# Neural-network predictions for possibly hypothetical materials

| formula | functional | remark | work per unit area to separate the interface into two free surfaces [J/m2] |
|---|---|---|---|
| Pm-3n Nb3Te(100) on I41/amd NbO2(112) | ML-r²SCAN+rVV10 | this method failed a lab check | 2.50 |
| cubic ScSb(100) covered by hexagonal WN(10-10), lattice match 2 | ML-r²SCAN+rVV10 | this method failed a lab check | 0.88 |
| P6/mmm YSi2(10-10) on R-3m Bi2Te3(0001) | ML-r²SCAN+rVV10 | this method failed a lab check | 0.41 |
| kesterite Cu2ZnSnS4(100) covered by rock-salt LiI(100) | ML-r²SCAN+rVV10 | this method failed a lab check | 0.23 |
| cubic Si(100) covered by rhombohedral RbSmO2(0001), lattice match 2 | ML-r²SCAN+rVV10 | this method failed a lab check | 0.42 |
| tetragonal CrO2(101) covered by pyrochlore Bi2Ru2O7(111) | ML-r²SCAN+rVV10 | this method failed a lab check | 1.97 |
| cubic BaS(100) covered by hexagonal Co(10-11) | ML-r²SCAN+rVV10 | this method failed a lab check | 1.16 |
| orthorhombic MoO3(100) covered by cubic SnTe(110), lattice match 2 | ML-r²SCAN+rVV10 | this method failed a lab check | 0.47 |
| C15 NdMg2(111) covered by orthorhombic SrNbO3(010) | ML-r²SCAN+rVV10 | this method failed a lab check | 2.13 |
| tetragonal ZrO2(100) covered by cubic KMgF3(100) | ML-r²SCAN+rVV10 | this method failed a lab check | 1.15 |
| spinel ZnRh2O4(110) covered by zinc-blende BeTe(110) | ML-r²SCAN+rVV10 | this method failed a lab check | 2.34 |
| cubic NiAl(110) covered by C49 ZrSi2(010) | ML-r²SCAN+rVV10 | this method failed a lab check | 3.16 |
| monoclinic LaNbO4(010) covered by fcc Pt(111) | ML-r²SCAN+rVV10 | this method failed a lab check | 1.00 |
| monoclinic InGa3N4(010) [wurtzite (11-20)] covered by tetragonal BaMoO4(001) | ML-r²SCAN+rVV10 | this method failed a lab check | 1.31 |
| cubic ZnSe2(100) covered by hexagonal HfB2(11-20) | ML-r²SCAN+rVV10 | this method failed a lab check | 2.37 |
| trigonal AgScSe2(0001) covered by tetragonal MoO2(101) | ML-r²SCAN+rVV10 | this method failed a lab check | 0.98 |
| orthorhombic SrSi6N8(100) covered by cubic RbF(100) | ML-r²SCAN+rVV10 | this method failed a lab check | 1.13 |
| Ia-3 Pr2O3(110) on P-4m2 InGaP2(112) [zincblende (110)] | ML-r²SCAN+rVV10 | this method failed a lab check | 1.40 |
| hexagonal Ru(0001) covered by hexagonal BN(0001) | ML-r²SCAN+rVV10 | this method failed a lab check | 0.77 |
| F-43m InP(111)B on Pnma Sn2S3(001) | ML-r²SCAN+rVV10 | this method failed a lab check | 0.43 |
| rutile IrO2(100) covered by hexagonal WSe2(0001) | ML-r²SCAN+rVV10 | this method failed a lab check | 0.48 |
| orthorhombic Sb2Se3(100) covered by cubic Ar(111) | ML-r²SCAN+rVV10 | this method failed a lab check | 0.12 |
| Imma Zn2SnO4(101) [spinel (111)] on Fd-3m Ge(110) | ML-r²SCAN+rVV10 | this method failed a lab check | 1.44 |
| monoclinic BaTi2O5(10-1) covered by cubic NaCl(100) | ML-r²SCAN+rVV10 | this method failed a lab check | 0.61 |